SrTiO3(100) covered by BaSb2O6(10-12) was studied in ML-r2SCAN+rVV10 with HSE06 band edges, where its valence-band edge of BaSb2O6 above that of SrTiO3 equals -1.29 eV.

Within ML-r2SCAN+rVV10 with HSE06 band edges, ScTaO4(010) covered by Sb2TeSe2(0001) is found to have a valence-band edge of Sb2TeSe2 above that of ScTaO4 of 2.95 eV.

CaGe2O5(10-1) covered by Bi2O2Te(112) was studied in ML-r2SCAN+rVV10 with HSE06 band edges, where its valence-band edge of Bi2O2Te above that of CaGe2O5 equals 2.81 eV.

Within ML-r2SCAN+rVV10 with HSE06 band edges, 6H SiC(0001)B covered by Ca2SiO4(010) is found to have a valence-band edge of Ca2SiO4 above that of SiC of -2.53 eV.

tetragonal BaTiO3(110) covered by Dy2O3(110), fit 2 was studied in ML-r2SCAN+rVV10 with HSE06 band edges (remark: 4f levels left out), where its valence-band edge of Dy2O3 above that of BaTiO3 equals -0.08 eV.

Within ML-r2SCAN+rVV10 with HSE06 band edges, Fm-3m CdF2(110) on F-43m TiNiSn(100), fit 3 is found to have a valence-band edge of CdF2 above that of TiNiSn of -4.60 eV.

hexagonal MoTe2(0001) covered by NaI(110), fit 2 was studied in ML-r2SCAN+rVV10 with HSE06 band edges, where its valence-band edge of NaI above that of MoTe2 equals -1.08 eV.

Within ML-r2SCAN+rVV10 with HSE06 band edges, trigonal SiO2(10-10) covered by Sr2TiO4(001) is found to have a valence-band edge of Sr2TiO4 above that of SiO2 of 0.94 eV.

Within ML-r2SCAN+rVV10 with HSE06 band edges, R-3m NaRhO2(0001) on P21/m ZrS3(001) is found to have a valence-band edge of NaRhO2 above that of ZrS3 of 0.50 eV.

C2/m Ga2O3(100) on Cm ScGa3Sb4(010) [wurtzite (11-20)] was studied in ML-r2SCAN+rVV10 with HSE06 band edges, where its valence-band edge of Ga2O3 above that of ScGa3Sb4 equals -3.54 eV.

Within ML-r2SCAN+rVV10 with HSE06 band edges, CuInSe2(110) covered by Sc2S3(001) is found to have a valence-band edge of Sc2S3 above that of CuInSe2 of -0.85 eV.

K3P(10-10) covered by CaI2(0001) was studied in ML-r2SCAN+rVV10 with HSE06 band edges, where its valence-band edge of CaI2 above that of K3P equals -3.63 eV.

Within ML-r2SCAN+rVV10 with HSE06 band edges, KCl(100) covered by Bi4Ge3O12(110) is found to have a valence-band edge of Bi4Ge3O12 above that of KCl of 0.59 eV.

Pa-3 MgTe2(100) on Ia-3 Lu2O3(100) was studied in ML-r2SCAN+rVV10 with HSE06 band edges, where its valence-band edge of MgTe2 above that of Lu2O3 equals 2.67 eV.

Within ML-r2SCAN+rVV10 with HSE06 band edges, cubic ZrO2(110) covered by HfS2(0001), fit 2 is found to have a valence-band edge of HfS2 above that of ZrO2 of -0.39 eV.

BiCuS2(100) covered by AgI(110) was studied in ML-r2SCAN+rVV10 with HSE06 band edges, where its valence-band edge of AgI above that of BiCuS2 equals -0.35 eV.

Within ML-r2SCAN+rVV10 with HSE06 band edges, Pnnm FeAs2(010) on Cmc21 Si2N2O(110) is found to have a valence-band edge of FeAs2 above that of Si2N2O of 1.43 eV.

Within ML-r2SCAN+rVV10 with HSE06 band edges, CuAlSe2(110) covered by KCl(100) is found to have a valence-band edge of KCl above that of CuAlSe2 of -2.87 eV.

Within ML-r2SCAN+rVV10 with HSE06 band edges, P-3m1 CaMg2As2(0001) on F-43m InP(100) is found to have a valence-band edge of CaMg2As2 above that of InP of 0.16 eV.

CuGaS2(101) covered by cubic CuI(110) was studied in ML-r2SCAN+rVV10 with HSE06 band edges, where its valence-band edge of CuI above that of CuGaS2 equals 0.28 eV.

Within ML-r2SCAN+rVV10 with HSE06 band edges, SnWO4(010) covered by ZrGeO4(001) is found to have a valence-band edge of ZrGeO4 above that of SnWO4 of -3.07 eV.

Within ML-r2SCAN+rVV10 with HSE06 band edges, NiFe2O4(100) [spinel (110)] covered by KMgH3(110) is found to have a valence-band edge of KMgH3 above that of NiFe2O4 of -0.61 eV.

Within ML-r2SCAN+rVV10 with HSE06 band edges, P63/mmc MoSe2(0001) on I41/a CaMoO4(001) is found to have a valence-band edge of MoSe2 above that of CaMoO4 of 3.04 eV.

Within ML-r2SCAN+rVV10 with HSE06 band edges, CdTe(110) covered by GdTaO4(010) (remark: 4f levels left out) is found to have a valence-band edge of GdTaO4 above that of CdTe of -2.98 eV.